A fitted model's guesses for materials that may not exist (not simulated directly):

ML-r2SCAN run on Ti3CuLa2O10 (I-4m2), neutral missing O atom, at the O-rich extreme finished: E_form = 2.79 eV
ML-r2SCAN run on CoCaP (P6_3/mmc) finished: modulus of elasticity in shear = 48.8 GPa
ML-r2SCAN+rVV10 run on NbSe2/ML MoS2 junction finished: ideal work of separation (unrelaxed) = 0.30 J/m2
ML-r2SCAN+rVV10 with HSE06 band edges run on InGaN2(100) [wurtzite (11-20)] on top of AlInN2(100) [wurtzite (11-20)] finished: valence-band offset (InGaN2 minus AlInN2) = 0.34 eV
ML-r2SCAN run on Ag3Ni10Cu2In10Cd5 (R3) finished: formation energy per atom = -0.08 eV/atom
ML-HSE06 run on C21H19P (P1) finished: estimated VBM–CBM gap = 4.13 eV
ML-PBEsol run on AlCr4Te3 (P2/c) finished: formation energy per atom = 0.10 eV/atom
ML-r2SCAN run on Y3Ir4Si4 (Immm) finished: incompressibility = 168 GPa
ML-HSE06 + spin-orbit coupling run on InP0.875As0.125/AlAs heterojunction grown on InP(110) (remark: this method failed a lab check) finished: valence-band offset (InAs0.125P0.875 minus AlAs) = 0.04 eV
ML-r2SCAN+rVV10 run on ordered In0.2Ga0.8Sb (R3m), gallium–indium anti-site defect pair, charge: 0 finished: formation energy of a close antisite pair = -0.20 eV
ML-r2SCAN run on NiMg2Ca8 (C2/m), neutral missing Mg atom, at the Mg-rich extreme finished: E_form = 0.61 eV
ML-r2SCAN run on CsTiCu3Se2S2 (R3) finished: formation energy per atom = -0.92 eV/atom